# Values estimated by a neural network for known or invented materials

Cmc2₁ Ge₂ON₂(100) with a 6H SiC(0001)B overlayer, coincidence cell 2 was studied in ML-r2SCAN+rVV10 with HSE06 band edges, where its valence offset (film less substrate) equals 1.1 eV.

Within ML-r2SCAN+rVV10 with HSE06 band edges, monolayer SnO on Au(110) (remark: this method failed a lab check) is found to have an electron barrier of 1.6 eV.

P6₃mc ZnS(0001)A [4H polytype] covered by P2₁3 CoSi(100) was studied in ML-r2SCAN+rVV10 (remark: this method failed a lab check), where its work of separation equals 1.4 J/m².

Within an ML model of a learned potential, non-crystalline SrSiAlON (24.7 at.% Sr, 16 at.% Si, 5 at.% Al, 34.2 at.% O and 20.1 at.% N) is found to have a density of 3.9 g/cm³.

Within ML-G0W0 with spin-orbit coupling, Ba₃Ge₄O₂₆Ta₆ (Ama2) is found to have a predicted band gap of 5.2 eV.

AcO₄V (I4̄) was studied in ML-HSE, where its electronic permittivity equals 3.6.

Within ML-r²SCAN, O₅Rb₃Re (I4mm) is found to have a hole mass of 14 m_e.

Au₂CsLaSn₂ (P6₃/mmc) was studied in ML-r²SCAN, where its shear modulus equals 18 GPa.

a NiSi₂ contact on ZnO(0001̄) was studied in ML-r²SCAN, where its interface energy equals -1.4 J/m².

CuZnBPO6 (Cc) was studied in ML-HSE, where its formation energy equals -1.9 eV per atom.

The (21-31) surface of ScAgGe (P-6m2) was studied in ML-r²SCAN, where its work function equals 4.0 eV.

AlGaFe8Sb3As3 (P3m1) was studied in ML-r²SCAN, where its bulk modulus equals 80 GPa.